# Values estimated by a neural network (not first-principles results)

We ran ML-r²SCAN on La3AuO4 (P4/mmm) and found that its hole mass is 0.77 m_e.

We ran ML-HSE on Mo on the As site in AsNbO5 (P4/n) (remark: further charges may be stable) and found that its transition level above valence band (+1/0) is 3.89 eV.

When NiAl(110) on TiO2(110) (brookite structure) is calculated with ML-r2SCAN+rVV10 (remark: this method failed a lab check), the work of separation is 0.95 J/m².

When the In0.625Ga0.375P0.625Sb0.375–CdS heterointerface grown on Hg0.25Cd0.75S(001) is calculated with ML-HSE06+SOC (remark: this method failed a lab check), the electron barrier from the first layer into the second is -0.36 eV.

We ran ML-DD-RSH-CAM on a native Ag interstitial in AgCdO4P (P21/c) (remark: further charges may be stable) and found that its transition level above valence band (+1/0) is 4.06 eV.

We ran ML-r2SCAN+rVV10 on AlAu4CaSi (Imma) and found that its estimated band gap is 0.00 eV.

When the (041) surface of Zr3Bi2Te (Cmcm) is calculated with an ML model of the study of adsorption in HSE06+D4 (starting from r2SCAN's structures), the adsorption energy of H by HSE06+D4 is -1.10 eV.

We ran ML-r²SCAN on Hf5Sc15Sn6Sb6 (C2/m) and found that its shear modulus is 48.8 GPa.

We ran ML-r2SCAN with HSE06 band edges on O on the Se site in CrGaK3Nb3Se9 (P63/mmc) (in the growth limit that most favours this defect) (remark: further charges may be stable) and found that its formation energy with Fermi level in mid gap is 0.90 eV.

When potassium in iridium at 750 K is calculated with ML-r²SCAN, the free energy of segregation to grain boundaries is -2.10 eV.

We ran ML-r²SCAN on Au5Ga5La6 (P-31m) and found that its mean linear thermal expansion at 300 K is 14.0 ppm/K.

When CaNaO4P (C2) is calculated with ML-r²SCAN, the shear modulus is 37.4 GPa.

When CsNbO2F2 (I4/mcm) is calculated with ML-r2SCAN+U+rVV10, the bulk modulus is 64 GPa.

When Y0.68Si0.32O0.66N0.66 glass is calculated with ML-r2SCAN+rVV10 (remark: a learned potential made the glass), the density is 4.60 g/cm³.

We ran ML-r2SCAN, quasi-harmonic to first order on Co3Li (Pm-3m) and found that its mean linear thermal expansion at 300 K by r2SCAN is 15.7 10⁻⁶/K.

When F2O2Rb4S3 (P1) is calculated with ML-r2SCAN+rVV10, the shear modulus is 7.7 GPa.

When Ge49Sb15S36 glass (at.%) is calculated with ML-r2SCAN+D3 (remark: a learned potential made the glass), the formation energy is -0.07 eV/atom.

When a dilute Y solute in Bi-II is calculated with ML-r2SCAN+rVV10, the heat of solution from its element is -1.32 eV.

When La on the Ba site in Ba3O6Y2 (I4/mmm) (in the growth limit that most favours this defect) is calculated with ML-r2SCAN with HSE06 band edges (remark: further charges may be stable), the formation energy with Fermi level in mid gap is -1.56 eV.

When CO4Ti (P21/m) is calculated with ML-r2SCAN+rVV10, the estimated band gap is 2.82 eV.

When N on O's site in RbNdMo2O8 (Pbcn) is calculated with ML-r2SCAN with HSE06 band edges (remark: further charges may be stable; 4f levels left out), the transition level above valence band (0/-1) is 2.29 eV.

We ran ML-HSE06+SOC on the MgS0.8125Se0.1875–Si0.34375Ge0.625Sn0.03125 heterointerface grown on Ge(110) (remark: this method failed a lab check) and found that its hole barrier from the first layer into the second is -2.41 eV.

When migration of the Cd vacancy in As2Cd4Lu (P42/mnm) (path: the easiest) is calculated with ML-r2SCAN on a learned potential's paths, the migration barrier is 0.36 eV.

When Sb13Te66Se21 glass (at.%) is calculated with an ML model of a learned potential, the density is 5.69 g/cm³.

We ran ML-DD-RSH-CAM on Li on Mg's site in Mg3V2O8 (R-3m) (remark: further charges may be stable) and found that its transition level above valence band (0/-1) is 1.87 eV.

When V15FeC8 (Cm) is calculated with ML-GGA-PBEsol, the shear modulus is 115 GPa.

When the t-ZrO2(001)/HfS3(001) heterointerface is calculated with ML-r2SCAN+rVV10 with HSE06 band edges, the valence offset (film less substrate) is -1.94 eV.

When the CaSO4(001)/RbBr(100) heterointerface is calculated with ML-r2SCAN+rVV10 with HSE06 band edges, the valence offset (film less substrate) is -1.45 eV.

We ran ML-r2SCAN+rVV10 on In20Bi16Te41S23 glass (at.%) (remark: a learned potential made the glass) and found that its density is 5.60 g/cm³.

We ran ML-r²SCAN on NbO4Sm (Pnna) and found that its electronic permittivity is 4.62.

When a Sb-on-La antisite in LaLi6Sb3 (R-3m) is calculated with ML-DD-RSH-CAM (remark: further charges may be stable), the transition level above valence band (+1/0) is 0.10 eV.

We ran ML-r2SCAN+rVV10 with HSE06 band edges on Ta2C(0001)/MoO3(100) (remark: this method failed a lab check) and found that its electron barrier is 0.18 eV.